{"formula": "InLaS2", "sg": "P63/mmc", "xc": "ML-r2SCAN + spin-orbit coupling", "SOC-corrected r2SCAN band gap [eV]": 1.63}
{"formula": "Sc9CsB12", "sg": "P-31m", "xc": "ML-r2SCAN+rVV10", "total magnetic moment per atom [Bohr magnetons per atom]": 0.001}
{"formula": "SnMn4Y", "sg": "Imm2", "xc": "ML-DFT-r2SCAN", "ρ·λ [×10⁻¹⁶ Ω m²]": 34.4}
{"formula": "amorphous Si66Bi34 oxide", "xc": "ML-r2SCAN+rVV10", "remark": "a learned potential made the glass", "average bond length [Å]": 1.873}